Estimates, from a fitted model

# ML-estimated atomic volume [Å³]; ML-estimated polycrystalline shear modulus [GPa]
DyKCs2IF11 = 18.8, 10.7
Ni0.8Cu0.2O = 9.2, 77
CeInBr2 = 31, 13.5
Cu2KHSe2O7 (Pnma, orthorhombic) = 13.5, 20.3
BaZnPO4F = 13.2, 39.2
ZnNdCsO3 = 17.6, 34.5
FeSb = 17.7, 57
Ag3VLiTe4 = 28, 8.4
W2SmKO8 = 13.6, 38.7
Y3CPb = 23, 65
NdBa2TaO6 = 15.8, 59
CrMnH4NF6 = 10.3, 20.0
Gd3AlS6 = 22, 32.7
Mo2MnVO7 = 11.9, 52
LuBa0.7Co0.3O3 (Pnma, orthorhombic) = 14.1, 60
Fe3GaZn2Li6O11 = 9.8, 57
Eu4KSr2BO10 = 14.5, 48.4
Cd3RbAs3O11 = 14.4, 30.8
CeBS2.76Se0.24 = 21, 25.4
AlSiW = 14.3, 126
GdAlAg2 = 19.9, 24.1
CoSmN5O10 = 12.8, 17.7
GaCaOSb (P63mc, hexagonal) = 22, 30.6
KHSiS2 = 23, 9.0
YSiMoHO7 = 12.1, 40.7
BaP5SnAlO17 = 13.3, 39.5
Rb5Pt2AuF16 = 16.7, 11.6
Cu2In2CeSi = 19.7, 45.8
GaSiAgS4 = 21, 21.4
NbK2Cl2 = 28, 12.7
Sb4S3 = 26, 18.4
MgZr2NaF11 = 14.0, 29.7